# Predictions of a model fitted to DFT (not first-principles results)

* BeS in F-43m: ML-HSEsol electronic contribution to the dielectric constant 4.86
* BaIn2S2Se2 in Cccm: ML-HSE electronic contribution to the dielectric constant 5.13
* monoclinic TbGeO₃Cl in C2/m, monoclinic: ML-r²SCAN electronic contribution to the dielectric constant 3.45
* orthorhombic CdCaBaSbAs in Cmc2₁, orthorhombic: ML-HSE electronic contribution to the dielectric constant 9.6
* rhombohedral Y₂Sr₃O₆ in R-3, rhombohedral: ML-PBE0 electronic contribution to the dielectric constant 3.33
* cubic GeSi₄Se₆ in F-43m, cubic: ML-r²SCAN r2SCAN-calculated ε_inf 6.80
* monoclinic InZnGeN₃ in Cc, monoclinic: ML-r²SCAN electronic contribution to the dielectric constant 6.27
* ZrScI2Br in Pbcm: ML-r²SCAN r2SCAN-calculated ε_inf 10.5
* rhombohedral GaYBr₆ in R-3, rhombohedral: ML-r²SCAN r2SCAN-calculated ε_inf 3.80
* orthorhombic Nd₂O₃ (neodymium(III) oxide) in Pbcn, orthorhombic: ML-r²SCAN electronic contribution to the dielectric constant 4.29
* trigonal OsC₃O₃Cl₂ in P3₁, trigonal: ML-r²SCAN electronic contribution to the dielectric constant 2.93
* monoclinic Zn₂Mg₂TeS₃ in C2, monoclinic: ML-HSEsol electronic contribution to the dielectric constant 4.90
* monoclinic PtGeS₄ in C2/m, monoclinic: ML-r²SCAN r2SCAN-calculated ε_inf 9.6
* monoclinic ZnCd₂MgS₄ in Pc, monoclinic: ML-r²SCAN electronic contribution to the dielectric constant 4.92
* triclinic AlPS₄ (aluminum thiophosphate) in P-1, triclinic: ML-HSE06, on the structure from r2SCAN+rVV10 high-frequency dielectric constant (HSE06) 4.29
* LiNi6GaO8 in P4/mmm: ML-r²SCAN r2SCAN-calculated ε_inf 5.29
* GaSb3(PO4)6 in R3: ML-r²SCAN electronic contribution to the dielectric constant 2.78
* SrGe2O5 in P43: ML-r²SCAN electronic contribution to the dielectric constant 3.42
* orthorhombic ordered SnTe₀.₂₅Se₀.₇₅ in Pmn2₁, orthorhombic: ML-r²SCAN r2SCAN-calculated ε_inf 25.3
* triclinic Sb₃H₂₉C₂₀N₆O₉ in P1, triclinic: ML-HSE electronic contribution to the dielectric constant 2.79
* Sr3YRhO6 in R-3c: ML-HSE electronic contribution to the dielectric constant 4.10
* orthorhombic SrLi₄Br₆ in Cmcm, orthorhombic: ML-r²SCAN r2SCAN-calculated ε_inf 3.16
* NaLaOTe in P4/nmm: ML-r²SCAN r2SCAN-calculated ε_inf 5.36
* monoclinic UZnSrO₅ in C2/c, monoclinic: ML-r²SCAN electronic contribution to the dielectric constant 4.06
* rhombohedral Sr₃(AsO₄)₂ (strontium orthoarsenate) in R-3m, rhombohedral: ML-HSE electronic contribution to the dielectric constant 3.08
* Na3HoCl6 in P21/c: ML-r2SCAN and r2SCAN+rVV10 electronic contribution to the dielectric constant 2.71
* Ca5Si2O8(SO4) in Pnma: ML-PBE0 electronic contribution to the dielectric constant 2.63
* triclinic Na₂SbAsSe₄ in P-1, triclinic: ML-r²SCAN r2SCAN-calculated ε_inf 8.1
* triclinic NiAs₂O₆ in P-1, triclinic: ML-PBEsol+U electronic contribution to the dielectric constant 3.97
* monoclinic V₂BrClF₄ in P2/m, monoclinic: ML-r2SCAN+U and HSE06 electronic contribution to the dielectric constant 3.07
* orthorhombic Sr₆Fr₂As₃Br₅F₆ in Cmc2₁, orthorhombic: ML-r²SCAN r2SCAN-calculated ε_inf 3.76
* GaVO4 in I41/amd: ML-r²SCAN electronic contribution to the dielectric constant 4.70